Surrogate-model predictions

With estimated HSE06, we obtain for interstitial Mn next to interstitial Ni in diamond cubic Si (Fd-3m) an Eb (neutral pair from neutral constituents, positive = bound) of 0.34 eV.
Calculations on Sb on Si's site next to Se on Si's site in 4H-SiC (P63mc) with estimated HSE06 (remark: shallow levels aren't counted) yield a (+/0) CTL above the VBM of 3.06 eV.